ML-r2SCAN with HSE06 band edges gives a substitutional Sn impurity at the In site in InO (space group P63mc) (at the chemical potential limit most favorable to the defect) (remark: further charges may be stable) an E_form (E_F at midgap) of -0.22 eV.
ML-r2SCAN+rVV10 with HSE06 band edges predicts that an Al-on-Sb antisite defect in AlSb (space group F-43m) (at the chemical potential limit most favorable to the defect) (remark: further charges may be stable) has an E_form (E_F at midgap) of 2.01 eV.